Estimated by a model fitted to DFT

monoclinic Pt₃Si(110)/trigonal SnS₂(0001) / surrogate r2SCAN+rVV10 (remark: this method failed a lab check: work of separation) / work of separation (WoS): 0.9 J m-2
C2/c NdB3O6(10-1) on P4/nmm SmSF(001) / surrogate r2SCAN+rVV10 / work of separation (WoS): 0.5 J m-2
hexagonal Ru(10-10)/α-SeO₂(100) / surrogate r2SCAN+rVV10 (remark: this method failed a lab check: work of separation) / work of separation (WoS): 1.5 J m-2
hexagonal PtSb(10-10)/hexagonal Ta₂GaC(0001) / surrogate r2SCAN+rVV10 / work of separation (WoS): 3.2 J m-2
cubic LaZn(110)/tetragonal NbP(001) / surrogate r2SCAN+rVV10 / work of separation (WoS): 3.1 J m-2
tetragonal Pr₂O₂Te(101)/tetragonal CdAs₂(100) / surrogate r2SCAN+rVV10 / work of separation (WoS): 0.7 J m-2
cubic FeRh(110)/hexagonal Na₃P(0001) / surrogate r2SCAN+rVV10 (remark: this method failed a lab check: work of separation) / work of separation (WoS): 1.3 J m-2
tetragonal CoPt(100)/monoclinic TaSb₂(10-1) / surrogate r2SCAN+rVV10 / work of separation (WoS): 3 J m-2
rhombohedral PdCoO₂(0001)/tetragonal MnAl(001) / surrogate r2SCAN+rVV10 / work of separation (WoS): 5.1 J m-2
P42/mnm MoO2(001) on F-43m BP(110) / surrogate r2SCAN+rVV10 (remark: this method failed a lab check: work of separation) / work of separation (WoS): 1.2 J m-2
L10 NbIr(110)/cubic CsBr(110) / surrogate r2SCAN+rVV10 (remark: this method failed a lab check: work of separation) / work of separation (WoS): 0.6 J m-2
rock-salt InTe(111)/tetragonal NiF₂(110) / surrogate r2SCAN+rVV10 (remark: this method failed a lab check: work of separation) / work of separation (WoS): 0.5 J m-2
C2/m TaSb2(001) on F-43m CdS(110) / surrogate r2SCAN+rVV10 (remark: this method failed a lab check: work of separation) / work of separation (WoS): 1.7 J m-2
trigonal Te(10-10)/hexagonal Al₅C₃N(0001) / surrogate r2SCAN+rVV10 / work of separation (WoS): 0.4 J m-2
Pnnm CrB4(101) on P-3m1 Rb2PtC2(10-10) / surrogate r2SCAN+rVV10 (remark: this method failed a lab check: work of separation) / work of separation (WoS): 0.7 J m-2
Im-3m Mo(110) on Cmcm ZrTe5(021) / surrogate r2SCAN+rVV10 / work of separation (WoS): 2.1 J m-2